A fitted model's guesses for possibly hypothetical materials (not calculations)

Cd2 S5 Sc1 Y1 (P1), at 300 K; ML-r2SCAN+rVV10; lattice thermal conductivity κ_pure of isotopically pure material 2.31 W/(m·K)
SiO2/HfO2 (amorphous, oxide dipole layer with Sb/Sn = 75/25); ML-r2SCAN (remark: a learned potential made the glass; this method failed a lab check; the HfO2 is largely crystalline); ΔVT -0.181 V
Au1 S1 V4 Zr2 (P-6m2); ML-r2SCAN; G 65 GPa
P-3m1 Ti2O(01-11) on Fm-3m KF(100); ML-r2SCAN+rVV10 (remark: this method failed a lab check); work of separation (WoS) 0.53 J/m²
Ga7 Ge2 Si7 Sn3 Sr7 (P-3m1); ML-r2SCAN; estimated bandgap energy 0.00 eV
Sb(0001)/single-layer h-BN; ML-r2SCAN+rVV10; unrelaxed separation energy per unit area 0.23 J/m²
C1 Hf5 Te3 (Pnma); ML-PBEsol; incompressibility 72 GPa
orthorhombic Fe3Al2Si4(001)/tetragonal CuGaTe2(103) interface; ML-r2SCAN+rVV10 with HSE06 band edges (remark: this method failed a lab check); electron barrier height 0.90 eV
Ca1 Ga8 Mg3 Pt8 Sr4 (P-6m2); ML-r2SCAN; G 27.5 GPa
In0.25Ga0.75As0.625Sb0.375/In0.875Al0.125As0.8125Sb0.1875 heterojunction (substrate: GaSb(001)); ML-HSE06 + spin-orbit coupling (remark: this method failed a lab check); valence band step from In0.875Al0.125As0.8125Sb0.1875 to In0.25Ga0.75As0.625Sb0.375 0.29 eV
Ge1 H3 Na1 (Pnma), temperature: 300; ML-r2SCAN; direction-averaged phonon thermal conductivity of the isotopically pure crystal at 300 K from the Boltzmann transport equation with r2SCAN 1.56 W/(m·K)
lanthanum in titanium at 400 K; ML-r2SCAN; GB segregation free energy -0.48 eV